Machine-learning estimates for real and hypothetical materials.

Compound & Space group & Case & Theory & Ionization potential (IP) [eV] \\
\hline
Y2Se3 & Pnma & (101) surface, from the bulk band edges & ML-r²SCAN+rVV10 & 5.7 \\
MgSe2O5 & Pbcn & (001) surface, from the bulk band edges & ML-DFT-HSE06 & 6.4 \\
triclinic NiGa(BO$_{3}$)$_{2}$ & P$\bar{1}$ & (001) slab, from the bulk band edges & ML-DFT-HSE06 & 8.6 \\
tetragonal Ga$_{2}$AsP & I$\bar{4}$2d & (102) slab, from the bulk band edges & ML-DFT-r2SCAN & 5.3 \\